{"compound": "HTlHgF6", "space_group": "P-31c, no. 163", "method": "ML-r2SCAN shifted to the HSE06 gap", "optical anisotropy Δn in the long-wavelength limit": 0.036}
{"compound": "Gd3Bi9Br8Cl4O12", "space_group": "C2, no. 5", "method": "ML-r2SCAN shifted to the HSE06 gap with spin–orbit coupling", "optical anisotropy Δn in the long-wavelength limit": 0.113}
{"compound": "InPO3S", "space_group": "P1, no. 1", "method": "ML-r2SCAN+rVV10 shifted to the HSE06 gap", "optical anisotropy Δn in the long-wavelength limit": 0.139}
{"compound": "MgHgSi2P4", "space_group": "I-4, no. 82", "method": "ML-r2SCAN shifted to the HSE06 gap", "optical anisotropy Δn in the long-wavelength limit": 0.043}
{"compound": "CsHoSiSe4", "space_group": "P212121, no. 19", "method": "ML-r2SCAN+rVV10 shifted to the HSE06 gap", "optical anisotropy Δn in the long-wavelength limit": 0.089}
{"compound": "C6H14F4N2O2Zr", "space_group": "P-1, no. 2", "method": "ML-r2SCAN+rVV10 shifted to the HSE06 gap", "optical anisotropy Δn in the long-wavelength limit": 0.088}
{"compound": "(ClH4)2P2O8", "space_group": "P21/c, no. 14", "method": "ML-r2SCAN+rVV10 shifted to the HSE06 gap", "optical anisotropy Δn in the long-wavelength limit": 0.075}
{"compound": "CuCr3(As2O7)2", "space_group": "P21/c, no. 14", "method": "ML-r2SCAN+U shifted to the HSE06 gap", "optical anisotropy Δn in the long-wavelength limit": 0.062}
{"compound": "Al3NTe3", "space_group": "P21/c", "method": "ML-r2SCAN shifted to the HSE06 gap", "optical anisotropy Δn in the long-wavelength limit": 0.182}
{"compound": "Cs2RuBr5Cl", "space_group": "Fmm2, no. 42", "method": "ML-r2SCAN+U+rVV10 shifted to the HSE06 gap", "optical anisotropy Δn in the long-wavelength limit": 0.081}
{"compound": "Sr2UO2(PO4)2", "space_group": "Pm, no. 6", "method": "ML-r2SCAN shifted to the HSE06 gap", "optical anisotropy Δn in the long-wavelength limit": 0.065}
{"compound": "Sr2CrVO6", "space_group": "Imm2, no. 44", "method": "ML-r2SCAN+U shifted to the HSE06 gap", "optical anisotropy Δn in the long-wavelength limit": 0.078}
{"compound": "Mg2BrF3", "space_group": "Pmm2, no. 25", "method": "ML-r2SCAN+rVV10 shifted to the HSE06 gap", "optical anisotropy Δn in the long-wavelength limit": 0.050}
{"compound": "zirconyl nitrate (ZrO(NO3)2)", "space_group": "Pna21, no. 33", "method": "ML-r2SCAN+rVV10 shifted to the HSE06 gap", "optical anisotropy Δn in the long-wavelength limit": 0.067}
{"compound": "BaAgCuSe2", "space_group": "Pnma, no. 62", "method": "ML-r2SCAN shifted to the HSE06 gap", "optical anisotropy Δn in the long-wavelength limit": 0.126}
{"compound": "NaAgHfBr6", "space_group": "I4/mmm, no. 139", "method": "ML-r2SCAN+rVV10 shifted to the HSE06 gap", "optical anisotropy Δn in the long-wavelength limit": 0.0166}
{"compound": "CuMgF4", "space_group": "I4/mcm", "method": "ML-r2SCAN+U shifted to the HSE06 gap", "optical anisotropy Δn in the long-wavelength limit": 0.030}
{"compound": "Rb2TlGaBr4", "space_group": "P2/m, no. 10", "method": "ML-r2SCAN+rVV10 shifted to the HSE06 gap", "optical anisotropy Δn in the long-wavelength limit": 0.0087}
{"compound": "Tl2Ga2Ge3S9", "space_group": "P-31m, no. 162", "method": "ML-r2SCAN+rVV10 shifted to the HSE06 gap", "optical anisotropy Δn in the long-wavelength limit": 0.078}
{"compound": "V2Mo3W6Se8S14", "space_group": "P21/m, no. 11", "method": "ML-r2SCAN+rVV10 shifted to the HSE06 gap", "optical anisotropy Δn in the long-wavelength limit": 0.78}
{"compound": "AgBTe2", "space_group": "I-42d, no. 122", "method": "ML-r2SCAN+rVV10 shifted to the HSE06 gap", "optical anisotropy Δn in the long-wavelength limit": 0.077}
{"compound": "CsK2CaI5", "space_group": "Immm, no. 71", "method": "ML-r2SCAN+rVV10 shifted to the HSE06 gap", "optical anisotropy Δn in the long-wavelength limit": 0.0133}
{"compound": "Al3Cd4Ga3Te13", "space_group": "Imm2, no. 44", "method": "ML-r2SCAN+rVV10 shifted to the HSE06 gap", "optical anisotropy Δn in the long-wavelength limit": 0.036}
{"compound": "Sc2Bi7O14", "space_group": "P1, no. 1", "method": "ML-r2SCAN shifted to the HSE06 gap", "optical anisotropy Δn in the long-wavelength limit": 0.198}
{"compound": "La2Co7O14", "space_group": "P2/m, no. 10", "method": "ML-r2SCAN shifted to the HSE06 gap", "optical anisotropy Δn in the long-wavelength limit": 0.179}
{"compound": "Y3TeCl7", "space_group": "P3m1, no. 156", "method": "ML-r2SCAN+rVV10 shifted to the HSE06 gap", "optical anisotropy Δn in the long-wavelength limit": 0.077}
{"compound": "Bi(SO4)(OH)", "space_group": "P21/c", "method": "ML-r2SCAN shifted to the HSE06 gap", "optical anisotropy Δn in the long-wavelength limit": 0.027}
{"compound": "Rb2PdPt2S4", "space_group": "Fmmm, no. 69", "method": "ML-r2SCAN+rVV10 shifted to the HSE06 gap", "optical anisotropy Δn in the long-wavelength limit": 0.192}
{"compound": "AsH14C7SN2O9", "space_group": "P-1, no. 2", "method": "ML-r2SCAN+rVV10 shifted to the HSE06 gap", "optical anisotropy Δn in the long-wavelength limit": 0.193}
{"compound": "Ba2HfTeSe2S", "space_group": "I4/mmm", "method": "ML-r2SCAN+rVV10 shifted to the HSE06 gap", "optical anisotropy Δn in the long-wavelength limit": 0.065}
{"compound": "Sr3Sn2Se5", "space_group": "P-1", "method": "ML-r2SCAN+rVV10 shifted to the HSE06 gap", "optical anisotropy Δn in the long-wavelength limit": 0.30}
{"compound": "KLaSe2", "space_group": "R-3m", "method": "ML-r2SCAN+rVV10 shifted to the HSE06 gap", "optical anisotropy Δn in the long-wavelength limit": 0.122}